Task: estimate the ML-r²SCAN+rVV10 result for Na2MgI2Br2 (Cmmm).
Answer: hole effective mass m_p* 1.66 m₀

Q: What does ML-DFT-r2SCAN give for O32 Si7 Sn1 Zn16 (Pmm2)?
A: The hole effective mass m_p* is 3.7 m₀.

Q: What does ML-r²SCAN+U give for As2 K1 Mo1 O8 (C2/m)?
A: The hole effective mass m_p* is 6.4 m₀.

Q: What does ML-r²SCAN+rVV10 give for CaGe5SbTeBr13 (C2/m)?
A: The hole effective mass m_p* is 1.49 m₀.

Q: What does ML-r²SCAN+U give for Ge2 O5 Y1 (Pbam)?
A: The hole effective mass m_p* is 3.7 m₀.

Q: What does ML-DFT-r2SCAN give for beryllium scandium hafnium oxide (Be3Sc2Hf3O12) (Ia-3d)?
A: The hole effective mass m_p* is 2.52 m₀.

Task: estimate the ML-DFT-r2SCAN result for Li8HfZr7Ga8Ni8 (P-1).
Answer: hole effective mass m_p* 1.67 m₀

Q: What does ML-DFT-r2SCAN give for F1 O3 V1 Zn1 (P21/m)?
A: The hole effective mass m_p* is 3.3 m₀.

Q: What does ML-r²SCAN+U give for Na2 O6 P1 Tc1 (C2/m)?
A: The hole effective mass m_p* is 4.4 m₀.

Q: What does ML-r²SCAN+U+rVV10 give for mercury neptunium vanadium iodide (HgNpVI6) (P312)?
A: The hole effective mass m_p* is 2.67 m₀.

Q: What does ML-DFT-r2SCAN give for potassium sodium silver hydride (K3NaAg2H6) (P-3m1)?
A: The hole effective mass m_p* is 1.57 m₀.

Task: estimate the ML-r²SCAN+rVV10 result for Bi2InSe4Cl (C2/m).
Answer: hole effective mass m_p* 0.76 m₀

Q: What does ML-r²SCAN+rVV10 give for C18H18NiN8O16 (P-1)?
A: The hole effective mass m_p* is 11.4 m₀.

Task: estimate the ML-HSE06 with spin-orbit coupling where it matters, averaged at 300 K, over all directions result for Ag1 Ca4 Li1 O2 Sb2 (I4/mmm) (carriers: both).
Answer: average hole effective mass (HSE06) 0.194 m₀

Task: estimate the ML-DFT-r2SCAN result for Ga1 La1 N6 Si3 (Pna21).
Answer: hole effective mass m_p* 2.44 m₀

Task: estimate the ML-DFT-r2SCAN result for HfRhBi (F-43m).
Answer: hole effective mass m_p* 0.43 m₀

Q: What does ML-r²SCAN+U give for copper cobalt oxide (CuCo2O3) (P3m1)?
A: The hole effective mass m_p* is 3.6 m₀.

Task: estimate the ML-DFT-r2SCAN result for Cd4Mo3WC24O24 (Cmcm).
Answer: hole effective mass m_p* 6.2 m₀

Q: What does ML-DFT-r2SCAN give for Ag5 F12 H2 (P21/c)?
A: The hole effective mass m_p* is 11.6 m₀.

Task: estimate the ML-DFT-r2SCAN result for Sr3SnBr4Cl4 (P4mm).
Answer: hole effective mass m_p* 1.00 m₀

Task: estimate the ML-r²SCAN+U result for calcium lanthanum cobalt oxide (CaLa2CoO6) (P-1).
Answer: hole effective mass m_p* 4.1 m₀

Q: What does ML-r²SCAN+rVV10 give for C14H11ClN2OS (P-1)?
A: The hole effective mass m_p* is 9.0 m₀.

Task: estimate the ML-DFT-r2SCAN result for O6 Pb1 S1 (Pnma).
Answer: hole effective mass m_p* 5.0 m₀

Q: What does ML-r²SCAN+rVV10 give for Fr2Bi2SnO6 (P-3)?
A: The hole effective mass m_p* is 4.0 m₀.

Task: estimate the ML-r²SCAN+rVV10 result for Br9 Cl4 Fr4 Hg3 Rb3 (Pc).
Answer: hole effective mass m_p* 3.4 m₀

Q: What does ML-DFT-r2SCAN give for sodium lithium calcium fluoride (Na2Li2CaF6) (Cmcm)?
A: The hole effective mass m_p* is 5.4 m₀.

Q: What does ML-DFT-r2SCAN give for Ba2AgIO6 (Fm-3m)?
A: The hole effective mass m_p* is 1.15 m₀.

Task: estimate the ML-DFT-r2SCAN result for terbium osmium oxide (Tb6OsO12) (R-3).
Answer: hole effective mass m_p* 6.6 m₀

Q: What does ML-r²SCAN+rVV10 give for C14H11Br2Ti2N5 (P-1)?
A: The hole effective mass m_p* is 7.8 m₀.

Q: What does ML-r²SCAN+rVV10 give for Cs3O(PF6) (P4/mbm)?
A: The hole effective mass m_p* is 3.6 m₀.

Task: estimate the ML-DFT-r2SCAN result for bismuth zirconium tantalum oxide (BiZrTaO6) (P-31c).
Answer: hole effective mass m_p* 0.55 m₀

Q: What does ML-r²SCAN+rVV10 give for KBa7Bi3Se3 (R3)?
A: The hole effective mass m_p* is 1.15 m₀.